Surrogate-model predictions

crystal & space group & system & method & result \\
\hline
ferroelectric orthorhombic HfO2 & - & Cr–F complex (Cr_i–F_i) & surrogate HSE06 & pair binding energy (Cr_i[2+] + F_i[-] → (Cr_i–F_i)[+], energy released on pairing) 0.64 eV \\
BN & F-43m & Ca on B's site next to Fe on B's site & surrogate HSE06 & pair binding energy (Ca_B[-] + Fe_B[-] → (Ca_B–Fe_B)[2-], energy released on pairing) -0.34 eV \\
GaN & - & Hf–Se complex (Hf_Ga–Se_N) & estimated HSE06 & pair binding energy (neutral pair from neutral constituents, energy released on pairing) -0.72 eV \\
HfZrO4 & Pc & Be on Zr's site next to C on O's site, an ordered alloy & ML-HSE06 & pair binding energy (Be_Zr[2-] + C_O[2+] → (Be_Zr–C_O)[0], energy released on pairing) 2.7 eV \\
2H-Se2W & P6_3/mmc & S–Ta complex (S_Se–Ta_W) & ML-HSE06 & pair binding energy (EF at midgap, energy released on pairing) 0.02 eV \\
GaInO4Zn & P2/m & Fe–H complex (Fe_Ga–H_i), ordered alloy & estimated HSE06 & pair binding energy (Fe_Ga[-] + H_i[+] → (Fe_Ga–H_i)[0], energy released on pairing) 0.78 eV \\
monoclinic O2Zr & P2_1/c & Ga–Re complex (Ga_Zr–Re_Zr) & ML-predicted HSE06 & pair binding energy (Ga_Zr[-] + Re_Zr[3+] → (Ga_Zr–Re_Zr)[2+], energy released on pairing) 0.93 eV \\
zinc blende SZn & - & Ag–C complex (Ag_Zn–C_S) & estimated HSE06 & pair binding energy (Ag_Zn[-] + C_S[0] → (Ag_Zn–C_S)[-], energy released on pairing) 0.59 eV \\
wurtzite AlN & P63mc & Cl on N's site next to Ta on Al's site & ML-estimated HSE06 & pair binding energy (Cl_N[2+] + Ta_Al[2+] → (Cl_N–Ta_Al)[4+], energy released on pairing) -1.88 eV \\
Ge & - & Ga–O complex (Ga_Ge–O_Ge) & estimated HSE06 & pair binding energy (Ga_Ge[-] + O_Ge[+] → (Ga_Ge–O_Ge)[0], energy released on pairing) 0.97 eV \\
bixbyite In2O3 & Ia-3 & Ca on In's site next to interstitial Co & ML-estimated HSE06 & pair binding energy (neutral pair from neutral constituents, energy released on pairing) 2.68 eV \\
α-quartz O2Si & P3_221 & P–Sb complex (P_Si–Sb_Si) & surrogate HSE06 & pair binding energy (EF at midgap, energy released on pairing) 0.18 eV \\
monoclinic Ga2O3 & - & Mo–vacancy complex (Mo_Ga–V_O) & ML-predicted HSE06 & pair binding energy (Mo_Ga[+] + V_O[2+] → (Mo_Ga–V_O)[3+], energy released on pairing) -0.64 eV \\
θ-Al2O3 & C2/m & Cu on Al's site next to Hf on Al's site & ML-HSE06 & pair binding energy (neutral pair from neutral constituents, energy released on pairing) 4.82 eV \\
OZn & - & Mg–K complex (Mg_Zn–K_i) & surrogate HSE06 & pair binding energy (EF at midgap, energy released on pairing) 0.05 eV \\
wurtzite BeO & P63mc & Sc on Be's site next to W on Be's site & ML-predicted HSE06 & pair binding energy (Sc_Be[+] + W_Be[2+] → (Sc_Be–W_Be)[3+], energy released on pairing) -1.28 eV \\